Predictions of a model fitted to DFT for materials that may not exist

[ML-DFT (r2SCAN)] CuZr6In4 (Cmcm): plasma energy ħω_p = 2.35 eV
[ML-DFT (r2SCAN)] La6CoRu2Zn (R3, rhombohedral): plasma energy ħω_p = 2.19 eV
[ML-DFT (r2SCAN)] Sr2PdIn3 (Pmm2, orthorhombic): plasma energy ħω_p = 4.31 eV
[ML-DFT (r2SCAN)] Ba2Mg12Zn7 (P-6): plasma energy ħω_p = 3.71 eV
[ML-DFT (r2SCAN)] SnZr2Pt9 (P4/mmm, tetragonal): plasma energy ħω_p = 1.90 eV
[ML-r²SCAN, from the Fermi surface] CrMn2SiC (Cmcm, orthorhombic): mean free-carrier plasma frequency ω_pl = 2.34 eV
[ML-DFT (r2SCAN)] Sc2Cu4Si4Pt5 (I4/mmm): plasma energy ħω_p = 3.79 eV
[ML-DFT (r2SCAN)] MgFe2Sb2Pd17 (P3_1, trigonal): plasma energy ħω_p = 2.68 eV
[ML-DFT (r2SCAN)] La2Ga3Si (P-6m2, hexagonal): plasma energy ħω_p = 3.65 eV
[ML-DFT (r2SCAN)] Ga2FeRh4 (F-43m): plasma energy ħω_p = 4.06 eV
[ML-r²SCAN, from the Fermi surface] RbTe2 (P-3m1, trigonal): mean free-carrier plasma frequency ω_pl = 5.08 eV
[ML-DFT (r2SCAN)] Y4Al7Ni7Pt2 (Pmc2_1, orthorhombic): plasma energy ħω_p = 3.05 eV